trigonal RbSrSbCl₆ (P312)
functional: ML-r2SCAN+rVV10 shifted to the HSE06 gap
Abbe number: 19.6

Zn3NiF8 (Pnma)
functional: ML-r2SCAN+U shifted to the HSE06 gap
Abbe number: 78

cubic Ba₄Ge₃TiO₁₂ (Fm3̄m)
functional: ML-r2SCAN with independent particles and HSE06's gap
Abbe number: 25.3

monoclinic C₁₂H₁₄CdCl₄N₂ (P2₁/c)
functional: ML-r2SCAN+rVV10 shifted to the HSE06 gap
Abbe number: 23.8

triclinic C₁₆H₁₉NO₃W (P1)
functional: ML-r2SCAN+rVV10 shifted to the HSE06 gap
Abbe number: 15.7

Tl2LiIrF6 (Fm-3m)
functional: ML-r2SCAN shifted to the HSE06 gap
Abbe number: 38.0

HfTa2O7 (P21/c)
functional: ML-r2SCAN shifted to the HSE06 gap
Abbe number: 32.2

trigonal SnMo₂O₈ (P3̄m1)
functional: ML-r2SCAN+rVV10 shifted to the HSE06 gap
Abbe number: 29.0